# Learned estimates of DFT results

| compound | symmetry | case | theory | work function [eV] |
|---|---|---|---|---|
| ScNbAs | Pnma | (001) surface | ML-r2SCAN meta-GGA | 3.63 |
| monoclinic Al1 Er3 Ga5 Nb1 Tc1 (1 0 -1) surface | P2₁/m, monoclinic | - | ML-r2SCAN meta-GGA | 3.67 |
| Zr3ZnIn | P21/m | (411) surface | ML-r2SCAN meta-GGA | 4.03 |
| tetragonal Ga1 Si2 V1 (1 1 0) surface | P4₂/mnm, tetragonal | - | ML-r2SCAN meta-GGA | 4.35 |